Properties predicted by machine learning for real and hypothetical materials

At the ML-r2SCAN level, a Va(F)^{0} center in BaAuF6 (C2/m, No. 12) (under fluorine-rich conditions) shows a unrelaxed formation energy of 2.33 eV. At the ML-r2SCAN level, a Va(Te)^{0} center in Al5Ru2Te12 (C2/m, No. 12) (under tellurium-rich conditions) shows a unrelaxed formation energy of 2.05 eV. At the ML-r2SCAN level, a Va(O)^{0} center in YGdO4 (P2_1/c, No. 14) (under oxygen-rich conditions) shows a unrelaxed formation energy of 1.60 eV. According to ML-r2SCAN, a Va(O)^{0} center in Nb4O5 (P4_2/nmc, No. 137) (under oxygen-rich conditions) has a unrelaxed formation energy of 5.3 eV. At the ML-r2SCAN level, a neutral Zn vacancy in FeZn3 (P42/mnm) (Zn-rich) shows a unrelaxed formation energy of 1.29 eV. At the ML-r2SCAN level, a neutral O vacancy in MgCuP2O7 (P21/c) (O-rich) shows a unrelaxed formation energy of 4.96 eV. According to ML-r2SCAN, a Va(Al)^{0} center in Ti2Al3 (Fdd2, No. 43) (under aluminum-rich conditions) has a unrelaxed formation energy of 2.55 eV. At the ML-r2SCAN level, a Va(As)^{0} center in NiPdAs4 (P2_1/c, No. 14) (under arsenic-rich conditions) shows a unrelaxed formation energy of 2.35 eV. According to ML-r2SCAN, a Va(V)^{0} center in BaV2O6 (barium metavanadate) (P-1, No. 2) (under vanadium-rich conditions) has a unrelaxed formation energy of 16.6 eV. According to ML-r2SCAN, a neutral O vacancy in Ba4FeSbO8 (Cmmm) (O-rich) has a unrelaxed formation energy of 4.56 eV. At the ML-r²SCAN+rVV10 level, a neutral B vacancy in TiBTe (P4/nmm) (B-rich) shows a unrelaxed formation energy of 2.20 eV. According to ML-r²SCAN+rVV10, a Va(Ba)^{0} center in BaCoAs (P2_13, No. 198) (under barium-rich conditions) has a unrelaxed formation energy of 3.20 eV.